Estimated by a model fitted to DFT

crystal, space group, system, method, remark, result
m-HfO2, -, As on Hf's site next to a vacancy of Hf, ML-HSE06, shallow levels aren't counted, +1/0 level below the conduction band minimum 4.18 eV
cubic Sc2O3, Ia-3, silver in place of one scandium atom paired with magnesium in place of one scandium atom, estimated HSE06, shallow levels aren't counted, depth of the -2/-3 level below the CBM 3.41 eV